Task: estimate the ML-HSE06 result for Mo13H9BrF5N (Pc, #7).
Answer: estimated VBM–CBM gap 0.09 eV

Task: estimate the ML-HSE06 with spin–orbit coupling result for a GaSb/Hg0.25Zn0.125Mg0.625Se heterostructure, strained to GaSb (110) (remark: this method failed a lab check).
Answer: conduction band offset ΔE_c (positive if lower in GaSb) -0.47 eV

Q: What does ML-HSE06+D3 give for In2AlSiSe3 (P-3m1)?
A: The estimated VBM–CBM gap is 1.30 eV.

Task: estimate the ML-r2SCAN result for non-crystalline Fe55Y16Si12B17 (at.%) (remark: a learned potential made the glass; the modulus is about 15% above a fully relaxed glass's).
Answer: Young's modulus (Y) 118 GPa

Q: What does ML-r2SCAN give for Hf6Nb2CrGa3 (I4/mmm, #139)?
A: The shear modulus μ is 54 GPa.

Q: What does ML-r2SCAN+rVV10 with HSE06 band edges give for the W(110) (Im-3m)/cubic RuGe(100) interface (remark: this method failed a lab check)?
A: The n-type Schottky barrier is 0.36 eV.

Q: What does ML-r2SCAN give for the (100) surface of NbNiRuZn (F-43m)?
A: The E_vac − E_F is 4.27 eV.

Q: What does ML-r2SCAN+rVV10 give for a graphite contact to ML MoTe2?
A: The unrelaxed interfacial cleavage energy is 0.33 J m⁻².

Q: What does ML-r2SCAN+rVV10 give for bilayer NiI2 (remark: this method failed a lab check)?
A: The separation work is 0.228 J m⁻².

Q: What does ML-r2SCAN+U give for nickel(II) perrhenate (P213, #198)?
A: The shear modulus μ is 21.8 GPa.

Q: What does ML-r2SCAN give for Ca3CoC4 (C2/m)?
A: The shear modulus μ is 31.5 GPa.

Q: What does ML-r2SCAN+rVV10 give for R-3m MgB9N(10-11) on R-3m KLuS2(0001) (remark: this method failed a lab check)?
A: The interface separation energy is 0.51 J m⁻².

Q: What does ML-r2SCAN with HSE06 band edges give for Fe2B on ZnS(110) (remark: this method failed a lab check)?
A: The n-type Schottky barrier is 1.30 eV.

Q: What does ML-r2SCAN give for the (021) surface of ErZnMg (Pbcn)?
A: The E_vac − E_F is 3.50 eV.

Task: estimate the ML-r2SCAN+rVV10 result for manganese antimony telluride (C2/m, #12).
Answer: formation energy from the elements -0.23 eV atom⁻¹

Task: estimate the ML-r2SCAN with HSE06 band edges result for Sb on Ge's site in SiGe (P3m1) (remark: further charges may be stable).
Answer: E(+/0) - E_VBM 0.93 eV